Surrogate-model predictions

{"compound": "Pmmn RuB2(001) on Pmmn Cu3Al(100)", "method": "ML-estimated r²SCAN+rVV10", "work of separation [J m⁻²]": 3.59}
{"compound": "tetragonal PdHg(101) on tetragonal Ni3P(101)", "method": "ML-estimated r²SCAN+rVV10", "work of separation [J m⁻²]": 2.58}
{"compound": "Im-3m V(110) on Fm-3m La(100)", "method": "ML-estimated r²SCAN+rVV10", "work of separation [J m⁻²]": 2.82}
{"compound": "β-Mo2N(101) on tetragonal LaCuOS(101)", "method": "ML-estimated r²SCAN+rVV10", "remark": "this method failed a lab check: work of separation", "work of separation [J m⁻²]": 2.28}
{"compound": "monoclinic TaSe3(001) on L21 Co2FeAl(111)", "method": "ML-estimated r²SCAN+rVV10", "work of separation [J m⁻²]": 2.4}
{"compound": "P63/mmc Na3As(0001) on F-43m YNiSb(110)", "method": "ML-estimated r²SCAN+rVV10", "work of separation [J m⁻²]": 1}
{"compound": "P-3m1 Ag2F(10-10) on P63/mmc Tl(0001)", "method": "ML-estimated r²SCAN+rVV10", "work of separation [J m⁻²]": 1.18}
{"compound": "cubic HfO2(110) on rhombohedral BaTiF6(01-12)", "method": "ML-estimated r²SCAN+rVV10", "work of separation [J m⁻²]": 2.1}
{"compound": "zinc-blende BeTe(110) on half-Heusler LiAlSi(100)", "method": "ML-estimated r²SCAN+rVV10", "work of separation [J m⁻²]": 0.91}
{"compound": "cubic Li2S(110) on cubic TbNiSb(110)", "method": "ML-estimated r²SCAN+rVV10", "work of separation [J m⁻²]": 0.8}
{"compound": "cubic YPd3(100) on rhombohedral NiS(02-21)", "method": "ML-estimated r²SCAN+rVV10", "work of separation [J m⁻²]": 2.49}
{"compound": "C2/m NbSb2(001) on Pm-3m Cu3Au(100)", "method": "ML-estimated r²SCAN+rVV10", "work of separation [J m⁻²]": 3.04}
{"compound": "I4/mcm Mo2B(001) on P4/mbm V3B2(201)", "method": "ML-estimated r²SCAN+rVV10", "work of separation [J m⁻²]": 5.65}
{"compound": "orthorhombic SrZrO3(101) on double perovskite Ca3WO6(001)", "method": "ML-estimated r²SCAN+rVV10", "work of separation [J m⁻²]": 2.79}
{"compound": "Ce(111) on ReB2(11−20) (rhenium diboride structure)", "method": "ML-estimated r²SCAN+rVV10", "remark": "this method has passed no lab check, and failed one on pairs that react", "work of separation [J m⁻²]": 4.23}
{"compound": "antiperovskite Ti3InN(111) on Chevrel-phase Mo3Te4(10-11)", "method": "ML-estimated r²SCAN+rVV10", "work of separation [J m⁻²]": 1.92}
{"compound": "R-3m MoB2(10-14) on Pm-3m BaZrO3(100)", "method": "ML-estimated r²SCAN+rVV10", "remark": "this method failed a lab check: work of separation", "work of separation [J m⁻²]": 1.58}
{"compound": "Rh(001) on NiSi2(110) (fluorite structure)", "method": "ML-estimated r²SCAN+rVV10", "remark": "this method has passed no lab check, and failed one on pairs that react", "work of separation [J m⁻²]": 4.71}
{"compound": "bcc Nb(110) on orthorhombic SrSi6N8(100)", "method": "ML-estimated r²SCAN+rVV10", "remark": "this method failed a lab check: work of separation", "work of separation [J m⁻²]": 3.34}
{"compound": "face-centered cubic Ag(100) on hexagonal YCu5(0001)", "method": "ML-estimated r²SCAN+rVV10", "work of separation [J m⁻²]": 2.51}
{"compound": "α-W(110) on rhombohedral Ni3C(10-14)", "method": "ML-estimated r²SCAN+rVV10", "work of separation [J m⁻²]": 5.02}
{"compound": "rhombohedral Y2C(10-14) on cubic NbC(100)", "method": "ML-estimated r²SCAN+rVV10", "work of separation [J m⁻²]": 2.29}
{"compound": "tetragonal FePt(001) on cubic Nb3Sn(100)", "method": "ML-estimated r²SCAN+rVV10", "work of separation [J m⁻²]": 4.39}
{"compound": "CsCl-type NdCd(110) on hexagonal TaSi2(10-10)", "method": "ML-estimated r²SCAN+rVV10", "work of separation [J m⁻²]": 2.78}
{"compound": "InSe(0001) (P63/mmc) on orthorhombic Cs2Se3(110)", "method": "ML-estimated r²SCAN+rVV10", "work of separation [J m⁻²]": 0.23}
{"compound": "cubic Ge(111) on rhombohedral B6As(0001)", "method": "ML-estimated r²SCAN+rVV10", "work of separation [J m⁻²]": 2.5}
{"compound": "hexagonal WN(10-10) on rhombohedral NaScO2(10-11)", "method": "ML-estimated r²SCAN+rVV10", "remark": "this method failed a lab check: work of separation", "work of separation [J m⁻²]": 0.5}
{"compound": "fcc Cu(111) on orthorhombic ScGe(001)", "method": "ML-estimated r²SCAN+rVV10", "work of separation [J m⁻²]": 2.36}
{"compound": "cubic ScAl3(111) on tetragonal CuInS2(103)", "method": "ML-estimated r²SCAN+rVV10", "remark": "this method failed a lab check: work of separation", "work of separation [J m⁻²]": 1.63}
{"compound": "cubic Laves phase ZrW2(100) on cubic Mg3NF3(100)", "method": "ML-estimated r²SCAN+rVV10", "remark": "this method failed a lab check: work of separation", "work of separation [J m⁻²]": 1.7}
{"compound": "cubic Ir(100) on orthorhombic SrNb6O16(010)", "method": "ML-estimated r²SCAN+rVV10", "remark": "this method failed a lab check: work of separation", "work of separation [J m⁻²]": 1.95}
{"compound": "B2 HoMg(100) on cubic Sc4C3(110)", "method": "ML-estimated r²SCAN+rVV10", "remark": "this method failed a lab check: work of separation", "work of separation [J m⁻²]": 2.55}